Machine-learning estimates, not calculations

Sr3SnO(110) [Pm-3m] on top of FeCo(110) [Pm-3m] by ML-estimated r²SCAN+rVV10 → work of separation 1.49 J/m²
PdCoO2(0001) [R-3m] on top of Nb3Pt(110) [Pm-3n] by ML-estimated r²SCAN+rVV10 → work of separation 5.46 J/m²
V3Si(110) [Pm-3n] on top of BeO(11-20) [P6_3mc] by ML-estimated r²SCAN+rVV10 (remark: this method failed a lab check: work of separation) → work of separation 1.84 J/m²
WB2(0001) [P6_3/mmc] on top of PbI2(0001) [P6_3mc] [4H polytype] by ML-estimated r²SCAN+rVV10 (remark: this method failed a lab check: work of separation) → work of separation 1.14 J/m²
I4/mmm WSi2(110) on P4mm BaTiO3(110) by ML-estimated r²SCAN+rVV10 (remark: this method failed a lab check: work of separation) → work of separation 1.9 J/m²
SrSnO3(001) with a Cd(0001) overlayer by ML-estimated r²SCAN+rVV10 (remark: this method failed a lab check: a work of adhesion's change between two substrates) → work of separation 0.91 J/m²
Pm-3m MgAu(110) on R-3m TlSbTe2(11-20) by ML-estimated r²SCAN+rVV10 (remark: this method failed a lab check: work of separation) → work of separation 0.82 J/m²
ScNi2(100) [Fd-3m] on top of Nb5Si3(100) [I4/mcm] by ML-estimated r²SCAN+rVV10 → work of separation 4.07 J/m²
Pt3Si(10-1) [C2/m] on top of Nb(110) [Im-3m] by ML-estimated r²SCAN+rVV10 → work of separation 4.58 J/m²
Hf5Ge3(0001) [P6_3/mcm] on top of KNdTe2(0001) [R-3m] by ML-estimated r²SCAN+rVV10 (remark: this method failed a lab check: work of separation) → work of separation 0.69 J/m²
P4/nmm SnO(001) on Cmce Bi2TeO6(010) by ML-estimated r²SCAN+rVV10 → work of separation 1.37 J/m²
Ti3AlC2(0001) [P6_3/mmc] on top of TiS2(0001) [P-3m1] by ML-estimated r²SCAN+rVV10 (remark: this method failed a lab check: work of separation) → work of separation 3.56 J/m²